Estimates, from a fitted model

Each compound, then its ML-estimated volume per atom [Å³]
Li2FeCuGe6N6 is 13.50
LiBaF$_{4}$ is 13.85
Cu$_{0.45}$Zn$_{0.05}$GePb$_{1.75}$S$_{4}$ is 23.6
CoAg$_{2}$GeSe$_{4}$ is 23.8
Ni$_{3}$Mg$_{2}$Sb is 14.81
Na2B5PO11 is 10.69
ZnAl$_{8}$Yb$_{2}$O$_{16}$ is 10.10
ZnP4 is 18.55
VCaH$_{5}$O$_{6}$ is 9.70
Er(MnGe)2 is 17.18
K$_{3}$P$_{2}$Ag$_{3}$Se$_{8}$ is 26.9
Hf3CuO (Cmcm) is 15.89
SrH$_{2}$Se$_{2}$O$_{4}$ is 14.17
Bi$_{2}$HfSe$_{2}$I$_{6}$ is 36.5
BiCo$_{2}$FeO$_{6}$ is 11.42
Pb$_{2}$Rb$_{2}$O$_{5}$ (Pnma) is 18.63
CaCs$_{2}$Ge is 44.8
ScAl4Cu3O12 is 8.76
CuLa$_{7}$PS$_{7}$Br is 25.2
PrNO$_{4}$ is 12.93
YCa$_{3}$KTe$_{7}$O$_{19}$ is 16.58
H$_{6}$SnSeC$_{2}$OF$_{2}$ (P$\bar{1}$) is 12.19
RhRbCs$_{2}$F$_{6}$ is 19.51
CsMnI2.4Br0.6 is 39.4